Estimates, from a fitted model

# ML-estimated elastic constant C33 [gigapascals]; ML-estimated energy of formation [eV per atom]; ML-estimated elastic modulus E [GPa]; ML-estimated Debye temperature θ_D [K]
EuFO: 200 -3.8 147 358
Gd₂Au₂Sn: 120 -0.8 100 200
Ba₂SiSe₄: 60 -1.7 40.2 186
Nb4FeNiO12: 290 -2.6 192 519
PdCl: 64 -0.47 31.4 171
La₂HfGeSe₇: 90 -1.6 65 220
NiB2: 410 -0.15 294 743
Mn₃.₆Sn₀.₄: 170 -0.04 156 376